Estimates for ideal, clean interfaces

According to estimated r2SCAN+rVV10, hexagonal Tc (0001) grown on cubic BAs (100) (remark: this method failed a lab check: work of separation) has a work of separation (WoS) of 3.5 J m⁻².
At the estimated r2SCAN+rVV10 level, Bi (0001) bonded to LaGaO3 (100) (orthorhombic perovskite structure) (remark: this method failed a lab check: a work of adhesion's change between two substrates) shows an interfacial cleavage energy of 0.5 J m⁻².
At the estimated r2SCAN+rVV10 level, P6/mmm YGa2(10-11) on Pnma IrSi(010) shows a work of separation (WoS) of 2.8 J m⁻².
According to estimated r2SCAN+rVV10, orthorhombic Ru5Si3 (010) grown on trigonal Cs2PtC2 (11-20) (remark: this method failed a lab check: work of separation) has a work of separation (WoS) of 1.1 J m⁻².
According to estimated r2SCAN+rVV10, C15 ZrW2 (111) grown on cubic SnTe (111) (remark: this method failed a lab check: work of separation) has a work of separation (WoS) of 2.7 J m⁻².
According to estimated r2SCAN+rVV10, tetragonal Y2BiO2 (101) grown on orthorhombic Mo2C (101) has a work of separation (WoS) of 2.2 J m⁻².
At the estimated r2SCAN+rVV10 level, Fm-3m ScB12(110) on Fm-3m Ag(110) shows a work of separation (WoS) of 2.5 J m⁻².
According to estimated r2SCAN+rVV10, Fm-3m ThSe(100) on R-3m KNdTe2(10-14) (remark: this method failed a lab check: work of separation) has a work of separation (WoS) of 0.6 J m⁻².
At the estimated r2SCAN+rVV10 level, tetragonal Pd4Se (001) grown on rhombohedral SnSb2Te4 (0001) (remark: this method failed a lab check: work of separation) shows a work of separation (WoS) of 1.9 J m⁻².
According to estimated r2SCAN+rVV10, orthorhombic BaPd (010) grown on hexagonal MnSb (10-10) has a work of separation (WoS) of 1.2 J m⁻².